ML-r²SCAN+rVV10 gives amorphous aluminum lanthanum oxide (La/(Al+La) = 0.36) (remark: a learned potential made the glass) an E of 102 GPa. ML-r²SCAN+rVV10 predicts that amorphous Ti60Si40 oxide (remark: a learned potential made the glass) has an E of 82 GPa. ML-r²SCAN+rVV10 predicts that a-Hf-La-Zr-O-N (cation ratio Hf:La:Zr = 39:35:26, N/(N+O) = 0.3) (remark: a learned potential made the glass) has an E of 114 GPa. ML-r²SCAN+rVV10 predicts that a-SiGaSnInOx (Si:Ga:Sn:In = 40:31:15:14) (remark: a learned potential made the glass) has an E of 87 GPa. ML-r²SCAN+rVV10 predicts that amorphous Si90Ba10 oxide (remark: a learned potential made the glass) has an E of 60 GPa. ML-r²SCAN+rVV10 gives a-BSiNaOx (B:Si:Na = 42:35:23) (remark: a learned potential made the glass) an E of 40.4 GPa. ML-r2SCAN gives amorphous Fe58Cr27B9Si6 (remark: a learned potential made the glass; the modulus is about 15% above a fully relaxed glass's) an E of 145 GPa. ML-r²SCAN+rVV10 predicts that a-Si:H (19 at.% H, 2.430 g/cm3) (remark: a learned potential made the glass) has an E of 116 GPa. ML-r²SCAN+rVV10 predicts that a-NbTiYOx (Nb:Ti:Y = 63:24:13) (remark: a learned potential made the glass) has an E of 86 GPa. ML-r²SCAN+rVV10 gives a-Ga–Si–Te (12 at.% Ga, 48 at.% Si and 40 at.% Te) (remark: a learned potential made the glass) an E of 41.6 GPa. ML-r2SCAN predicts that amorphous Fe–Nb–B alloy (76 at.% Fe, 11 at.% Nb and 13 at.% B) (remark: a learned potential made the glass; the modulus is about 15% above a fully relaxed glass's) has an E of 154 GPa. ML-r²SCAN+rVV10 gives a-TeGeNbAlOx (Te:Ge:Nb:Al = 65:24:7:4) (remark: a learned potential made the glass) an E of 51.8 GPa. ML-r2SCAN predicts that amorphous Fe–Co–Ni–P alloy (65 at.% Fe, 16 at.% Co, 5 at.% Ni and 14 at.% P) (remark: a learned potential made the glass; the modulus is about 15% above a fully relaxed glass's) has an E of 147 GPa. ML-r²SCAN+rVV10 predicts that amorphous Si74Zr15La11 oxynitride with 11% N (remark: a learned potential made the glass) has an E of 84 GPa. ML-r2SCAN predicts that amorphous Cu61Mo39 (remark: a learned potential made the glass; the modulus is about 15% above a fully relaxed glass's) has an E of 123 GPa. ML-r²SCAN+rVV10 gives amorphous bismuth lutetium oxide (Lu/(Bi+Lu) = 0.41) (remark: a learned potential made the glass) an E of 58 GPa. ML-r²SCAN+rVV10 gives a-Ag–Ge–S (52 at.% Ag, 12 at.% Ge and 36 at.% S) (remark: a learned potential made the glass) an E of 41.9 GPa. ML-r²SCAN+rVV10 predicts that amorphous Al56B24Si20 oxynitride with 41% N (remark: a learned potential made the glass) has an E of 157 GPa. ML-r²SCAN+rVV10 gives a-PbWAlOx (Pb:W:Al = 39:33:28) (remark: a learned potential made the glass) an E of 40.1 GPa. ML-r²SCAN+rVV10 gives a-ScBaOx (Sc:Ba = 79:21) (remark: a learned potential made the glass) an E of 98 GPa. ML-r²SCAN+rVV10 gives a-HfTiSiAlOx (Hf:Ti:Si:Al = 47:36:10:7) (remark: a learned potential made the glass) an E of 129 GPa. ML-r²SCAN+rVV10 predicts that a-Ta–Si–C (10 at.% Ta, 57 at.% Si and 33 at.% C, 2.323 g/cm3) (remark: a learned potential made the glass) has an E of 155 GPa. ML-r²SCAN+rVV10 gives amorphous Mg45Zn34Al11B10 oxide (remark: a learned potential made the glass) an E of 105 GPa. ML-r²SCAN+rVV10 predicts that a-Si-Al-W-O-N (cation ratio Si:Al:W = 58:34:8, N/(N+O) = 0.51) (remark: a learned potential made the glass) has an E of 173 GPa. ML-r²SCAN+rVV10 gives amorphous Zr54Hf25Pb21 oxide (remark: a learned potential made the glass) an E of 102 GPa. ML-r²SCAN+rVV10 gives a-Hf-Nb-Al-O-N (cation ratio Hf:Nb:Al = 60:34:6, N/(N+O) = 0.41) (remark: a learned potential made the glass) an E of 154 GPa. ML-r2SCAN predicts that amorphous Fe–Ta–B alloy (69 at.% Fe, 17 at.% Ta and 14 at.% B) (remark: a learned potential made the glass; the modulus is about 15% above a fully relaxed glass's) has an E of 164 GPa. ML-r²SCAN+rVV10 predicts that a-ZnSnGaOx (Zn:Sn:Ga = 49:30:21) (remark: a learned potential made the glass) has an E of 111 GPa. ML-r²SCAN+rVV10 gives amorphous Lu50Sn29Zn21 oxide (remark: a learned potential made the glass) an E of 117 GPa. ML-r²SCAN+rVV10 gives amorphous Si55H33N12 at 2.368 g/cm³ (remark: a learned potential made the glass) an E of 109 GPa. ML-r²SCAN+rVV10 gives a-W–Ge–N–H (11 at.% W, 34 at.% Ge, 45 at.% N and 10 at.% H, 2.771 g/cm3) (remark: a learned potential made the glass) an E of 192 GPa. ML-r²SCAN+rVV10 predicts that a-InSiGaOx (In:Si:Ga = 90:5:5) (remark: a learned potential made the glass) has an E of 107 GPa.